Estimated by a model fitted to DFT

crystal & functional & work of separation per unit area [J m⁻²] \\
\hline
tetragonal AlInAs$_{2}$(100) [zincblende (110)] on orthorhombic CaSnO$_{3}$(010) & ML-predicted r²SCAN+rVV10 & 1.55 \\